Surrogate-model predictions for real and hypothetical materials (not first-principles results):

ML-DFT (r2SCAN) predicts that KMgMn4SnS8 [P63/mmc] has a visible light transmission (VLT) through a 10 nm film of 69.6 %.

ML-DFT (r2SCAN) gives tetragonal ordered CaPt2Sn0.5Si1.5 [P-4m2] a visible light transmission (VLT) through a 10 nm film of 35.3 %.

ML-DFT (r2SCAN) gives Y2PdCu2 [C2/m] a visible light transmission (VLT) through a 10 nm film of 36.4 %.

ML-DFT (r2SCAN) predicts that tetragonal ZrCaPt2 [P4/mmm] has a visible light transmission (VLT) through a 10 nm film of 39.7 %.